Estimates from a network trained on simulations for materials that may not exist (not calculations).

1. tetragonal Na2BaMo2O8 (P43212, tetragonal), T = 300 K: ML-r2SCAN meta-GGA k_L (no isotope scattering) 0.89 W/m·K
2. Fm-3m Pd(111) on Fm-3m ScSe(100), fit 2: ML-r2SCAN+rVV10 (remark: this method failed a lab check) ideal work of separation 2.79 J/m²
3. triclinic La8InB7N16 (P-1, triclinic), point defect N_B: ML-HSE06 hybrid DFT (remark: further charges may be stable) (−/0) level relative to the valence band maximum 2.38 eV
4. rhombohedral SrNi(SeO4)2 (R-3, rhombohedral): ML-r2SCAN+U bulk modulus B 61 GPa
5. a-Al2O3-SiO2-Li2O (molar ratio 40.9:42.5:16.5): ML-r2SCAN+rVV10 (remark: a learned potential made the glass) material density 2.65 g/cm³
6. junction between CdMgSe (Cd fraction 0.125) and Zn0.1875Cd0.8125Se0.5625Te0.4375 on a (001) GaSb substrate: ML-HSE06 + SOC (remark: this method failed a lab check) valence band offset of the first layer with respect to the second layer -1.14 eV
7. cubic Zr6PdGa (Pm-3, cubic), (210) surface: ML-r2SCAN meta-GGA vacuum work function 3.73 eV
8. tetragonal ordered Sr1.5Ca0.5ScClO3 (P4/nmm, tetragonal): ML-r2SCAN+U and HSE06 ion-clamped dielectric constant 3.42
9. hexagonal Ga5C3N (P63/mmc, hexagonal), point defect V_N: ML-DD-RSH-CAM (remark: further charges may be stable) (0/+) level relative to the valence band maximum 1.82 eV
10. chalcopyrite MgSnP2, (110) surface, from the bulk band edges: ML-r2SCAN meta-GGA ionization energy 5.61 eV
11. CuAsAuSe (P21/c): ML-r2SCAN+rVV10 predicted bandgap energy 0.00 eV
12. junction between InAlN (In fraction 0.125) and Mg0.125Cd0.125Zn0.75O on a (10−10) GaN substrate: ML-HSE06 + SOC (remark: this method failed a lab check) valence band offset of the first layer with respect to the second layer -0.44 eV
13. Pnma PbCl2(100) on F-43m CdS(110), fit 2: ML-r2SCAN+rVV10 with HSE06 band edges valence band offset of the film with respect to the substrate -1.09 eV
14. tetragonal NbSn2Ag (P4/mmm, tetragonal): ML-r2SCAN meta-GGA ΔE_f 0.08 eV atom⁻¹
15. monoclinic Sr3Au3Ge (C2/m, monoclinic): ML-r2SCAN meta-GGA predicted bandgap energy 0.00 eV
16. amorphous Ga84Y16 oxynitride with 8% N: an ML model of a learned potential mass density ρ_m 4.46 g/cm³